Machine-learning estimates, not calculations

formula	theory	remark	result
NbAs(103) on a Sr2PdO3(101) substrate	ML-r²SCAN+rVV10	this method failed a lab check: work of separation	work of separation per unit area 0.8 J/m²
tetragonal PbTiO3(100) on an YCuS2(100) substrate	ML-r²SCAN+rVV10	-	work of separation per unit area 1.15 J/m²
Pt3Si(110) on a LaMg(110) substrate	ML-r²SCAN+rVV10	-	work of separation per unit area 3.79 J/m²
Fm-3m LaS(100) on Fm-3m GeTe(110)	ML-r²SCAN+rVV10	this method failed a lab check: work of separation	work of separation per unit area 1.11 J/m²
AgInS2(110) on a CaMg2Sb2(0001) substrate	ML-r²SCAN+rVV10	-	work of separation per unit area 0.93 J/m²
LaH2(111) on a NbAu2(10-10) substrate	ML-r²SCAN+rVV10	-	work of separation per unit area 2.33 J/m²
I4/mcm Mo5Si3(110) on Pm-3m ScAl3(110)	ML-r²SCAN+rVV10	-	work of separation per unit area 3.06 J/m²
MoP(0001) on a CoSn2(100) substrate	ML-r²SCAN+rVV10	-	work of separation per unit area 2.9 J/m²
Fm-3m Co2MnGa(110) on I4/m Ti4O5(100)	ML-r²SCAN+rVV10	-	work of separation per unit area 2.83 J/m²
Fm-3m ZrN(100) on Cmcm CrB(111)	ML-r²SCAN+rVV10	-	work of separation per unit area 2.8 J/m²
Ta(110) on a PbTe(100) substrate	ML-r²SCAN+rVV10	this method failed a lab check: work of separation	work of separation per unit area 2.55 J/m²
AgMg(110)–Ni2B(101) interface	ML-r²SCAN+rVV10	this method has passed no lab check, and failed one on pairs that react	interface separation energy 2.96 J/m²